Surrogate-model predictions

[ML-HSE] molybdenite (MoS2) (P6_3/mmc, No. 194), In_Mo–Ta_Mo: binding energy (positive if they attract) (In_Mo(-2) + Ta_Mo(-1) → In_Mo–Ta_Mo(-3)) = -0.88 eV
[ML-HSE] 4H-SiC (P6_3mc, No. 186), S_Si–H_i: binding energy (positive if they attract) (Fermi level at the valence band's top) = -0.74 eV
[ML-estimated HSE] quartz (SiO2) (P3_221, No. 154), Ba_Si–Ge_Si: binding energy (positive if they attract) (Ba_Si(0) + Ge_Si(0) → Ba_Si–Ge_Si(0)) = 0.56 eV
[surrogate HSE] cubic CaF2, Li_Ca–Co_i: binding energy (positive if they attract) (Li_Ca(-1) + Co_i(+2) → Li_Ca–Co_i(+1)) = 1.65 eV